Estimates, from a fitted model

Columns: ML-estimated forbidden gap [eV]; ML-estimated Debye temperature [K]; ML-estimated enthalpy of formation ΔH_f [eV/atom]; ML-estimated static dielectric constant
Hf0.98Mn0.02O2 [P-3m1], 5.17 477 -3.9 20
TlCr0.98Bi0.02S2, 0.78 235 -0.75 28
Al2 Ge1 Pb1 Se6, 2.03 198 -0.71 18
Cs1 P2 S10 Y3 [I41/a], 3.05 265 -1.5 10
Cl10 Ge3 Na4 O7 Ru2, 2.11 230 -1.5 6.0
Cs3 O13 V1 W3, 2.69 252 -2.4 15
Ag1 In2 Se4 Tl1, 1.30 164 -0.51 21
As4 In4 Mg1 S1 [R3m], 0.85 240 -0.48 13
CeS1.6Se0.4 [Fm-3m], 1.64 287 -2.1 17
Ag2 P2 Sn1 [I-42d], 0.87 216 -0.06 19
Co1 Eu2 O1 S6 Si2, 2.09 284 -1.6 9
Cl2 F16 O8 Sr9, 6.29 312 -3.2 8
Ba1 Li2 S4 Si1, 4.22 315 -1.6 9
Fe3PH4O9, 2.56 516 -1.7 12
Lu1.98Sc0.02SO2, 4.64 372 -3.6 13
ZrPtS3 [Pnma], 1.24 245 -1.2 16